According to ML-r2SCAN+rVV10, AgSi2GeTe4 [P2/m] has a wavelength of the dip in R(λ) of 502 nm.
At the ML-r2SCAN+U shifted to the HSE06 gap level, Mo2ZnBa3O9 [C2] shows a refractive index nc at 589 nm of 2.35.
According to ML-r2SCAN with HSE06 band edges, a VRh/Ga2AsP(110) Schottky contact (remark: this method failed a lab check) has a hole Schottky barrier of 0.80 eV.
According to ML-r²SCAN, CaGeB2S6 [P-42m] has a vibrational free energy at 600 K of -73 meV/atom.
At the ML-r²SCAN level, GaLaSe2 [Pmc21] shows a spin-orbit-corrected formation energy per atom of -1.60 eV per atom.
At the ML-r²SCAN level, Ca4RhPd2 [R-3m] shows an interband ε2 at 0.75 eV of 53.
According to ML-r²SCAN, Ag8In2Ge [C2/m] has an average elastic wave velocity vm of 1.67 km/s.
According to ML-r²SCAN, Ge7Ag2In [P3m1] has a volume-normalised absorption cross-section of a small spherical particle in water over 400–700 nm of 10.1 μm²/μm³.
At the ML-r²SCAN level, Ni2CuAsSe6 [Pmmn] shows an interband ε2 at 0.75 eV of 28.9.
At the ML-r²SCAN level, Ce12MnZn2Si12Ru3Rh6 [P-1] shows a DOS at EF with SOC of 1.01 per eV per atom.
According to ML-r²SCAN, RuMg2Ca2 [P4/mmm] has a 12 component of the elastic stiffness tensor in Voigt notation of 21 GPa.
According to ML-r²SCAN, Sc6SiGe9TeIr3Ru [Fmmm] has a ρ0 × λ of 25.7 ×10⁻¹⁶ Ω m².